Surrogate-model predictions

Zr$_3$Te(110) (I-4)/SrNbO$_3$(101) (Pnma) by estimated r²SCAN+rVV10 => work of interfacial separation 2.97 J/m^2
PdGa(110) (P2$_1$3)/Rh(110) (Fm-3m) by estimated r²SCAN+rVV10 => work of interfacial separation 4.79 J/m^2
Co(110) (Fm-3m)/V$_8$N(110) (P4$_2$/mnm) by estimated r²SCAN+rVV10 => work of interfacial separation 5.06 J/m^2
TaB$_2$(10-11) (P6/mmm)/BaSiF$_6$(11-20) (R-3m) by estimated r²SCAN+rVV10 (remark: this method failed a lab check: work of separation) => work of interfacial separation 0.37 J/m^2
Cmc21 Ag5SbS4(010) on P4mm PbTiO3(100) by estimated r²SCAN+rVV10 => work of interfacial separation 0.58 J/m^2
NbIr(101) (P4/mmm)/Zr(0001) (P6$_3$/mmc) by estimated r²SCAN+rVV10 => work of interfacial separation 4.5 J/m^2
CuAu(101) bonded to rock salt-type KBr(110) by estimated r²SCAN+rVV10 (remark: this method failed a lab check: a work of adhesion's change between two substrates) => work of separation (WoS) 0.52 J/m^2
ZrTe(10-10) (P-6m2)/Ti$_2$N(210) (P4$_2$/mnm) by estimated r²SCAN+rVV10 => work of interfacial separation 1.74 J/m^2
MgAu(110) (Pm-3m)/LaRu$_2$(111) (Fd-3m) by estimated r²SCAN+rVV10 => work of interfacial separation 2.08 J/m^2
ZnS(110) (F-43m)/CsAu(110) (Pm-3m) by estimated r²SCAN+rVV10 => work of interfacial separation 0.45 J/m^2
TaNi$_3$(100) (Pmmn)/La(100) (Fm-3m) by estimated r²SCAN+rVV10 => work of interfacial separation 3.2 J/m^2
Hf(0001) on In2O3(01−12) (corundum structure) by estimated r²SCAN+rVV10 (remark: this method failed a lab check: a work of adhesion's change between two substrates) => work of separation (WoS) 4.94 J/m^2